ML-r2SCAN meta-GGA gives FeThO3 (space group Pnma) (at 300 K) a heat capacity weighted anharmonic linewidth percent of frequency of 3.78. ML-r2SCAN meta-GGA predicts that CuSr₂CaF₈ (space group P1̄) (calculated at 300 K) has a heat capacity weighted anharmonic linewidth percent of frequency of 5.62. ML-r2SCAN meta-GGA predicts that LaGeNbO₆ (space group P4₂nm) (calculated at 300 K) has a heat capacity weighted anharmonic linewidth percent of frequency of 3.25. ML-r2SCAN meta-GGA predicts that Cu₄Ti₃SiGe₁₂O₃₆ (space group Pmna) (calculated at 300 K) has a heat capacity weighted anharmonic linewidth percent of frequency of 1.47. ML-r2SCAN meta-GGA predicts that LuSbO₃ (space group Pnma) (calculated at 300 K) has a heat capacity weighted anharmonic linewidth percent of frequency of 2.75. ML-r2SCAN+rVV10 gives AlGaGe2AsP (space group Pmma) (at 300 K) a heat capacity weighted anharmonic linewidth percent of frequency of 0.47. ML-r2SCAN+rVV10 predicts that ScSi₂S₇ (space group C2) (calculated at 300 K) has a heat capacity weighted anharmonic linewidth percent of frequency of 1.65. ML-r2SCAN+rVV10 gives BiYS₃ (space group R3m) (calculated at 300 K) a heat capacity weighted anharmonic linewidth percent of frequency of 2.48. ML-r2SCAN+rVV10 gives CoCd₂SbS₅ (space group Pnma) (calculated at 300 K) a heat capacity weighted anharmonic linewidth percent of frequency of 3.19. ML-r2SCAN meta-GGA gives Hg₂Na₂BaO₄ (space group P4/nbm) (calculated at 300 K) a heat capacity weighted anharmonic linewidth percent of frequency of 3.87. ML-r2SCAN meta-GGA gives SrGa2O4 (space group Ama2) (at 300 K) a heat capacity weighted anharmonic linewidth percent of frequency of 5.33. ML-r2SCAN+rVV10 gives Li2Sn2S5 (space group C2/c) (at 300 K) a heat capacity weighted anharmonic linewidth percent of frequency of 4.93.